Surrogate-model predictions

- Pt₂Si(100)/V(110) junction: ML-r2SCAN+rVV10 work per unit area to separate the interface into two free surfaces 4.78 J m-2
- Cmcm ScGe(001) on Pm-3m ScAl3(100): ML-r2SCAN+rVV10 work per unit area to separate the interface into two free surfaces 1.94 J m-2
- Pnma PdGe(101) on Pnma PdSi(111): ML-r2SCAN+rVV10 work per unit area to separate the interface into two free surfaces 2.32 J m-2
- ScAs(100)/Ca(100) junction: ML-r2SCAN+rVV10 work per unit area to separate the interface into two free surfaces 1.33 J m-2
- ScGe₂(010)/TaB₂(101̄1) junction: ML-r2SCAN+rVV10 work per unit area to separate the interface into two free surfaces 2.24 J m-2
- Cu(100)/LaN(100) junction: ML-r2SCAN+rVV10 (remark: this method failed a lab check: work of separation) work per unit area to separate the interface into two free surfaces 1.7 J m-2
- Pm-3m YZn(100) on I-42d CuInSe2(101): ML-r2SCAN+rVV10 (remark: this method failed a lab check: work of separation) work per unit area to separate the interface into two free surfaces 2.69 J m-2
- WC(101̄0)/CoGa(111) junction: ML-r2SCAN+rVV10 work per unit area to separate the interface into two free surfaces 4.8 J m-2
- TaNi₂(110)/Nb₂B₃(111) junction: ML-r2SCAN+rVV10 work per unit area to separate the interface into two free surfaces 4.31 J m-2
- VB₂(101̄1)/VB(001) junction: ML-r2SCAN+rVV10 work per unit area to separate the interface into two free surfaces 7.03 J m-2
- KH(110)/BeTe(110) junction: ML-r2SCAN+rVV10 work per unit area to separate the interface into two free surfaces 1.13 J m-2
- Nb₆C₅(111̄)/HfTe₃(001) junction: ML-r2SCAN+rVV10 work per unit area to separate the interface into two free surfaces 1.8 J m-2
- Cs₂PtCl₆(110)/PtS(101) junction: ML-r2SCAN+rVV10 work per unit area to separate the interface into two free surfaces 0.28 J m-2
- P-421c Pd4S(100) on R3m BaTiO3(11-20): ML-r2SCAN+rVV10 (remark: this method failed a lab check: work of separation) work per unit area to separate the interface into two free surfaces 1.21 J m-2
- Ba₃SiO₅(112)/Zr₃GeO₈(001) junction: ML-r2SCAN+rVV10 work per unit area to separate the interface into two free surfaces 0.53 J m-2
- Ta₃Al₂C(100)/TaNi₂(112) junction: ML-r2SCAN+rVV10 work per unit area to separate the interface into two free surfaces 5.24 J m-2
- Al(100)/YZn(110) junction: ML-r2SCAN+rVV10 work per unit area to separate the interface into two free surfaces 2.32 J m-2
- P63/mcm Sc5Ge3(10-10) on R-3 Pd20Te7(01-12): ML-r2SCAN+rVV10 work per unit area to separate the interface into two free surfaces 3.45 J m-2
- CoSi₂(110)/SiTe₂(101̄0) junction: ML-r2SCAN+rVV10 work per unit area to separate the interface into two free surfaces 1.42 J m-2
- Ni(111) on Mo2N(101) (anti-anatase structure): ML-r2SCAN+rVV10 (remark: this method has passed no lab check, and failed one on pairs that react) reversible work per unit area to separate the interface into two free surfaces 3.68 J m-2
- Ti(0001)/PdCoO₂(0001) junction: ML-r2SCAN+rVV10 work per unit area to separate the interface into two free surfaces 7.82 J m-2
- P4/mmm CoPt(101) on I41/amd NbBO4(110): ML-r2SCAN+rVV10 (remark: this method failed a lab check: work of separation) work per unit area to separate the interface into two free surfaces 1.39 J m-2
- TaB(010)/Mo₃Ge(100) junction: ML-r2SCAN+rVV10 work per unit area to separate the interface into two free surfaces 5.15 J m-2
- Li(110)/fluorite-structured CoSi₂(111) stack: ML-r2SCAN+rVV10 (remark: this method has passed no lab check, and failed one on pairs that react) reversible work per unit area to separate the interface into two free surfaces 2.48 J m-2
- GdGaO₃(100)/TcP₃(100) junction: ML-r2SCAN+rVV10 work per unit area to separate the interface into two free surfaces 1.4 J m-2
- VTc(110)/Ta₂N(101̄0) junction: ML-r2SCAN+rVV10 work per unit area to separate the interface into two free surfaces 4.46 J m-2
- TaN(112̄0) [P6̄m2]/BaNb₇O₉(001) junction: ML-r2SCAN+rVV10 work per unit area to separate the interface into two free surfaces 1.93 J m-2
- Au(100)/SrTe(100) junction: ML-r2SCAN+rVV10 (remark: this method failed a lab check: work of separation) work per unit area to separate the interface into two free surfaces 1.13 J m-2
- Ag(100)/Ti₂C(100) junction: ML-r2SCAN+rVV10 work per unit area to separate the interface into two free surfaces 2.13 J m-2
- Fm-3m Co2MnAl(100) on P42/nmc ZrO2(001): ML-r2SCAN+rVV10 (remark: this method failed a lab check: work of separation) work per unit area to separate the interface into two free surfaces 1.97 J m-2
- CdP₂(100)/orthorhombic BiVO₄(010) junction: ML-r2SCAN+rVV10 work per unit area to separate the interface into two free surfaces 0.77 J m-2
- Cu₃Al(100)/Ar(110) junction: ML-r2SCAN+rVV10 (remark: this method failed a lab check: work of separation) work per unit area to separate the interface into two free surfaces 0.17 J m-2